Estimates from a network trained on simulations for materials that may not exist (not calculations):

interface of In₀.₄₃₇₅Ga₀.₅₆₂₅As with MgS (substrate: InP(001)) / ML-HSE06 + SOC (remark: this method failed a lab check) / barrier height for electrons going from the first layer to the second layer: 1.2 eV
amorphous SiO2/HfO2 with an oxide layer of 75% Na and 25% V / ML-r2SCAN meta-GGA (remark: a learned potential made the glass; this method failed a lab check; the HfO2 is largely crystalline) / V_th shift: -1.34 V
Si₀.₅₅La₀.₃Hf₀.₁₅O₁.₈₅ glass / ML-r2SCAN+rVV10 (remark: a learned potential made the glass) / Young modulus: 79 GPa
PrNi4Ga [Cmmm], (100) surface / ML-r2SCAN meta-GGA / workfunction: 3.9 eV
ordered Mg₀.₅Cd₀.₅Se [Pmc2₁, No. 26] / ML-r2SCAN and PBEsol+U / static dielectric constant κ: 8
ordered AgGaTe₀.₂₅Se₁.₇₅ [P1, No. 1] / ML-HSE06 hybrid DFT (remark: without LO-TO splitting) / ω_max(Γ): 258 1/cm
cubic Ge(110) grown on cubic BaSnO₃(110) / ML-r2SCAN+rVV10 (remark: this method failed a lab check) / work of separation: 1.7 J m-2
Re [P63/mmc], dilute Si solute / ML-r2SCAN meta-GGA / ΔH_sol (elemental solute reference): 0.0 eV
Br₆Cs₂Si [Fm-3m, No. 225] / ML-r2SCAN+rVV10 / hole eff. mass: 1.8 m₀
amorphous Si76Sr17Al7 oxide / ML-r2SCAN+rVV10 (remark: a learned potential made the glass) / mass per unit volume: 2.7 g/cm3
(105) Co₂HoTa₂ surface [I4/mmm, No. 139] / ML-r2SCAN meta-GGA / workfunction: 3.7 eV
Y [P6₃/mmc, No. 194], Mg at infinite dilution / ML-r2SCAN meta-GGA / ΔH_sol (elemental solute reference): 0.0 eV